# A fitted model's guesses

[ML-r²SCAN+U] Na4CuMo3O12 (P-1) (remark: without LO-TO splitting): maximum zone-center phonon frequency (no LO-TO splitting) = 961 cm-1
[ML-DFT-r2SCAN] Li2Ca3NbSO9 (C2/c) (remark: without LO-TO splitting): maximum zone-center phonon frequency (no LO-TO splitting) = 933 cm-1
[ML-DFT-HSE06] RaWO3F2 (Pmmn) (remark: without LO-TO splitting): maximum zone-center phonon frequency (no LO-TO splitting) = 994 cm-1
[ML-r²SCAN+U] Rb2LiCrF6 (I4/m) (remark: without LO-TO splitting): maximum zone-center phonon frequency (no LO-TO splitting) = 566 cm-1
[ML-r²SCANh] LaGa7O12 (P-1) (remark: without LO-TO splitting): maximum zone-center phonon frequency (no LO-TO splitting) = 805 cm-1
[ML-r²SCAN+U] TeO3 (I4_1md) (remark: without LO-TO splitting): maximum zone-center phonon frequency (no LO-TO splitting) = 881 cm-1
[ML-DFT-r2SCAN] Li2MgSiSe2S2 (C2) (remark: without LO-TO splitting): maximum zone-center phonon frequency (no LO-TO splitting) = 491 cm-1
[ML-r²SCAN+rVV10] LiBa2AlS4 (P21/m) (remark: without LO-TO splitting): maximum zone-center phonon frequency (no LO-TO splitting) = 500 cm-1